Source of all values: a machine-learned model estimating the named method's output, not calculations or measurements. Some random noise has been added.

For the relaxed adhesion energy (work per area to split the interface, minimized over which surface keeps the impurity) for the Sn(100)/Li2O(111) (antifluorite structure) interface with 13.7 atoms of C per square nanometre (remark: this method failed a lab check: a work of adhesion's change between two substrates), the ML-predicted r2SCAN+rVV10 value is 0.49 J/m².
[ML-predicted HSE06] The neutral-pair binding energy for the Li_i defect immediately neighbouring In substituting for Si in SiGe, ordered as zinc blende (the real alloy is random) is about 1.27 eV.
ML-predicted HSE06 | the centre in α-quartz SiO2 resulting from the capture of one Pt atom in an interstitial position by the V_Si defect | neutral-pair binding energy | about 8.94 eV
The segregation energy (dopant energy at the best interface site minus that inside the semiconductor) for an interstitial Na atom in the interfacial region of Ca5Ge3/Si(001) (remark: an idealized interface), according to ML-predicted r2SCAN, is -1.01 eV.
Note on the interface between Rh(111) and K2NiF4-type Sr2TiO4(001) containing 11.3 B atoms per square nanometre (remark: not checked against measurements): work of separation (relaxed separated slabs minus the joined interface, per unit area, with the impurity on its preferred side) with ML-predicted r2SCAN is 2.3 J/m2.
Note that the ML-predicted HSE06 pair dissociation energy (energy needed to split the neutral pair into isolated neutral defects) for a pair of adjacent defects in germanium comprising Zn occupying one Ge site and a single Zr interstitial is 2.1 eV.
According to ML-predicted HSE06, the defect-pair binding energy for Fe at an interstitial site with an extra Au atom between lattice sites as its nearest neighbour in SiGe (remark: all defects neutral) equals 0.9 eV.
If you need the segregation energy per atom (most stable interface position minus a position inside the semiconductor) for the Mo/Ge(110) heterointerface hosting Mg at a site normally held by Ge (remark: an idealized interface), ML-predicted r2SCAN gives -2.3 eV.
The entry for the Hf3Si2/Si(111) interface with Te occupying one Si site (remark: an idealized interface) records the ML-predicted r2SCAN solute segregation energy (energy with the dopant at its preferred interface site less that with it in the semiconductor) as -1.93 eV.
Checked the ML-predicted r2SCAN segregation energy (best interface site versus semiconductor bulk, negative values favour pile-up) for one Hf atom in an interstitial position at an interface site in the ZrVSi (relaxed from COD 9008332)/Ge(110) stack (remark: an idealized interface) and got about -3.7 eV.
System: the complex formed when Hf at an interstitial site joins a single C2V defect in germanium; functional: ML-predicted HSE06; interstitial binding energy (relative to the existing neutral cluster and a distant neutral interstitial, positive if bound): 5.85 eV.
Using ML-predicted r2SCAN, we find that the relaxed separation work for an overlayer of Cu(111) on TaN-ended ε-TaN-type TaN(11-21) with 7.1 atoms/nm² of S at the buried interface (remark: not checked against measurements) is 1.02 J/m².
